Predictions of a model fitted to DFT for known or invented materials (not calculations)

ML-r²SCAN gives Ba3P6O6N8 (P-3, no. 147) a refr. index of 1.89.

ML-HSE06 predicts that SrRb2SiS4 (Fdd2, no. 43) has a refr. index of 1.87.

ML-r²SCAN predicts that KCa4(InO3)3 (Ama2, no. 40) has a refr. index of 1.94.

ML-r²SCAN+U and HSE06 gives K2CoSnO4 (I-4, no. 82) a refr. index of 1.75.

ML-r²SCAN and r²SCAN+rVV10 gives Rb2SnLu2S6 (P-3, no. 147) a refr. index of 2.21.

ML-r²SCAN, of the electrons alone, at long wavelengths gives Be3Ni8Bi6O19 (P212121) a refr. index of 2.61.

ML-HSE06 predicts that SiGeBiSbO7 (P3m1, no. 156) has a refr. index of 2.07.

ML-r²SCAN predicts that CaTaSbO6 (P-31c) has a refr. index of 1.91.

ML-r²SCAN+U and HSE06 gives Rb2U(PO4)2 (P-3, no. 147) a refr. index of 1.580.

ML-r²SCANh, of the electrons alone, at long wavelengths predicts that RbInTe2 (I-42d, no. 122) has a refr. index of 2.36.

ML-HSE06 gives AgZnFeF6 (P-31c, no. 163) a refr. index of 1.550.

ML-HSE06, of the electrons alone, at long wavelengths gives BaGe(VO4)2 (C2/m, no. 12) a refr. index of 1.83.

ML-HSE06 gives manganese(II) chloride (P-3m1, no. 164) a refr. index of 1.78.

ML-HSE06 predicts that Al4Ga3HgTeSe9 (Pcca, no. 54) has a refr. index of 2.45.

ML-r²SCAN predicts that Y2Se2S (C2/m) has a refr. index of 2.49.

ML-r²SCAN, of the electrons alone, at long wavelengths gives CsBa2SiO4F (I4/mcm, no. 140) a refr. index of 1.77.